These calculated values have been blurred a little, so none is exact

Calculations on substitutional N on the O site as a nearest neighbour of a single Sn atom replacing Hf in monoclinic HfO2 with approximate HSE06 (remark: some electrons of N_O–Sn_Hf(-3) may be the host's own) yield a -1/-3 thermodynamic level (from VBM) of 5.25 eV.

With approximate HSE06, we obtain for Mg on Si's site next to interstitial Li in α-quartz SiO2 (remark: the host may rearrange around Mg_Si–Li_i(+2)) a transition level above valence band (+2/+1) of 0.36 eV.

With approximate HSE06, we obtain for the 1NN complex of an interstitial F atom with a vacancy on the Si sublattice in 4H-SiC (P63mc) (remark: v_Si–F_i can rearrange into a lower defect; v_Si can rearrange into a lower defect) a pair binding energy at total charge 0 of 4.84 eV.

Calculations on the Cl interstitial, q = -1 in ZrO2 (tetragonal) with approximate r2SCAN (remark: The r2SCAN search in the smaller supercell gave a path whose top lies 0.7 eV above this path's highest saddle in that same cell; With this defect the whole of the smaller supercell can distort from the tetragonal structure, and fall in r2SCAN by 1.8 eV; The lowest form's or the saddle's largest moves, in the smaller cell and then in HSE06, add up to over 0.8 Å, so HSE06's value is less sure) yield a migration energy (within the (0 0 1) plane) of 1.05 eV.

With approximate HSE06, we obtain for the H interstitial next to Li on the Al sublattice in wurtzite AlN (P63mc) a charge transition level (-1/-3) below the conduction band minimum of 0.6 eV.

Calculations on Cu at a Zn site next to Na at a Zn site in wurtzite ZnO (P63mc) with approximate HSE06 (remark: a level of Na_Zn may be missing) yield a reaction energy gain for Cu_Zn(+1) + Na_Zn(-1) → Cu_Zn–Na_Zn(0) of 0.78 eV.

With approximate HSE06, we obtain for a vacancy on the O sublattice and the V_O defect on neighbouring sites in sapphire (Al2O3) a Fermi-level-dependent binding energy at the valence band's top of -0.94 eV.